Q: What does ML-DFT (r2SCAN) give for a dilute Se solute in Rh (Fm-3m)?
A: The solution energy E_sol (elemental solute reference) is 1.0 eV.

Q: What does ML-DFT (r2SCAN) give for a dilute Ba solute in Al (Fm-3m)?
A: The solution energy E_sol (elemental solute reference) is 3.2 eV.